Surrogate-model predictions

- Pt(100) deposited on WS2(0001): ML-r2SCAN+rVV10 (remark: this method failed a lab check: work of separation) work of separation (WoS) 1.6 J/m²
- Nb2Se(100) deposited on Ac(111): ML-r2SCAN+rVV10 work of separation (WoS) 1.9 J/m²
- I41/a BaMoO4(001) on P21/m HfSe3(001): ML-r2SCAN+rVV10 work of separation (WoS) 0.3 J/m²
- Im-3m Li(110) on Fm-3m Li2O(111): ML-r2SCAN+rVV10 (remark: this method failed a lab check: work of separation) work of separation (WoS) 0.4 J/m²